ML estimates for materials that may not exist (not simulated directly).

[ML-r²SCAN+rVV10 with HSE06 band edges] TaN(10-11) (P-6m2)/HfZrO4(101) (P-1) [baddeleyite (-101)] (remark: this method failed a lab check): electron barrier height = 0.9 eV
[ML-r²SCAN+rVV10 with HSE06 band edges] RuB2(100) (Pmmn)/YF3(010) (Pnma) (remark: this method failed a lab check): electron barrier height = 3.9 eV
[ML-r²SCAN+rVV10 with HSE06 band edges] LiGa(111) (Fd-3m)/BN(110) (F-43m) (remark: this method failed a lab check): electron barrier height = 2.0 eV
[ML-r²SCAN+rVV10 with HSE06 band edges] P4/mbm V3B2(100) on R-3 SbI3(0001) (remark: this method failed a lab check): electron barrier height = 0.5 eV
[ML-r²SCAN+rVV10 with HSE06 band edges] I41/amd Sn(100) on F-43m GaP(100) (remark: this method failed a lab check): electron barrier height = 1.4 eV
[ML-r²SCAN+rVV10 with HSE06 band edges] Pm-3m CoGa(110) on C2221 Y3TaO7(100) (remark: this method failed a lab check): electron barrier height = 2.4 eV
[ML-r²SCAN+rVV10 with HSE06 band edges] Rh(100) (Fm-3m)/Ga2AsP(100) (P-4m2) [zincblende (110)] (remark: this method failed a lab check): electron barrier height = 1.0 eV
[ML-r²SCAN+rVV10 with HSE06 band edges] Pmmn CuTe(001) on R-3m Bi2Te3(0001) (remark: this method failed a lab check): electron barrier height = -0.3 eV
[ML-r²SCAN+rVV10 with HSE06 band edges] Pt(100) (Fm-3m)/CdS(10-10) (P63mc) (remark: this method failed a lab check): electron barrier height = 0.5 eV
[ML-r²SCAN+rVV10 with HSE06 band edges] Ti3Al(0001) (P63/mmc)/Ba2SnO4(001) (I4/mmm) (remark: this method failed a lab check): electron barrier height = 0.2 eV
[ML-r²SCAN+rVV10 with HSE06 band edges] Im-3m W(111) on C2/m ZnV2O6(001) (remark: this method failed a lab check): electron barrier height = 0.6 eV
[ML-r²SCAN+rVV10 with HSE06 band edges] Cu(100) (Fm-3m)/Si3N4(10-10) (P31c) (remark: this method failed a lab check): electron barrier height = 4.2 eV
[ML-r²SCAN+rVV10 with HSE06 band edges] Ti5Si3(0001) (P63/mcm)/SiO2(01-11) (P3221), fit 3 (remark: this method failed a lab check): electron barrier height = 2.5 eV
[ML-r²SCAN+rVV10 with HSE06 band edges] HoS(100) (Fm-3m)/HfO2(100) (P42/nmc) (remark: this method failed a lab check; 4f levels left out): electron barrier height = 1.1 eV
[ML-r²SCAN+rVV10 with HSE06 band edges] Pt2Si(100) (I4/mmm)/BiOBr(001) (P4/nmm) (remark: this method failed a lab check): electron barrier height = -0.2 eV
[ML-r²SCAN+rVV10 with HSE06 band edges] Ti3Al(10-10) (P63/mmc)/KI(100) (Fm-3m) (remark: this method failed a lab check): electron barrier height = 0.8 eV
[ML-r²SCAN+rVV10 with HSE06 band edges] LaSb(100) (Fm-3m)/GeO2(10-10) (P3121), fit 2 (remark: this method failed a lab check): electron barrier height = 1.2 eV
[ML-r²SCAN+rVV10 with HSE06 band edges] Sr(10-10) (P63/mmc)/Ag2BaSnS4(010) (I222) (remark: this method failed a lab check): electron barrier height = 0.3 eV
[ML-r²SCAN+rVV10 with HSE06 band edges] TaN(100) (Fm-3m)/MgMoO4(110) (C2/m) (remark: this method failed a lab check): electron barrier height = 0.6 eV
[ML-r²SCAN+rVV10 with HSE06 band edges] Fm-3m Pt(110) on I4/mmm Th2N2Te(101) (remark: this method failed a lab check): electron barrier height = 1.5 eV
[ML-r²SCAN+rVV10 with HSE06 band edges] NiB(110) (Cmcm)/Sr3Ti2O7(001) (I4/mmm) (remark: this method failed a lab check): electron barrier height = 0.6 eV
[ML-r²SCAN+rVV10 with HSE06 band edges] Nb6C5(11-1) (C2/m)/CaS(100) (Fm-3m) (remark: this method failed a lab check): electron barrier height = 0.6 eV
[ML-r²SCAN+rVV10 with HSE06 band edges] SrAg5(11-21) (P6/mmm)/LaOS(201) (Cmce) (remark: this method failed a lab check): electron barrier height = 1.1 eV
[ML-r²SCAN+rVV10 with HSE06 band edges] Au(100) (Fm-3m)/GaP(110) (F-43m) (remark: this method failed a lab check): electron barrier height = 1.4 eV
[ML-r²SCAN+rVV10 with HSE06 band edges] Tc(0001) (P63/mmc)/K2Se(111) (Fm-3m) (remark: this method failed a lab check): electron barrier height = 0.1 eV
[ML-r²SCAN+rVV10 with HSE06 band edges] Co(100) (Fm-3m)/BPO4(100) (I-4) (remark: this method failed a lab check): electron barrier height = 2.5 eV
[ML-r²SCAN+rVV10 with HSE06 band edges] CoSi(110) (P213)/BaZrO3(100) (Pm-3m), fit 3 (remark: this method failed a lab check): electron barrier height = 1.4 eV
[ML-r²SCAN+rVV10 with HSE06 band edges] HfC(100) (Fm-3m)/GdGaO3(001) (Pnma) (remark: this method failed a lab check; 4f levels left out): electron barrier height = 2.4 eV
[ML-r²SCAN+rVV10 with HSE06 band edges] NiSi(011) (Pnma)/Cd2GeAs4(100) (Pnma) (remark: this method failed a lab check): electron barrier height = 0.5 eV
[ML-r²SCAN+rVV10 with HSE06 band edges] LaPd3(100) (Pm-3m)/BaMg2P2(10-11) (P-3m1) (remark: this method failed a lab check): electron barrier height = 0.5 eV
[ML-r²SCAN+rVV10 with HSE06 band edges] Pt(111) (Fm-3m)/Sc2O3(110) (Ia-3) (remark: this method failed a lab check): electron barrier height = 2.8 eV
[ML-r²SCAN+rVV10 with HSE06 band edges] YSi2(001) (I41/amd)/BiOBr(001) (P4/nmm) (remark: this method failed a lab check): electron barrier height = -0.4 eV